Values estimated by a neural network for real and hypothetical materials (not simulated directly):

Pd(001) on Ca-ended CaZrO3(010) (orthorhombic perovskite structure); ML-r2SCAN+rVV10 (remark: this method failed a lab check); separation work: 1.33 J m-2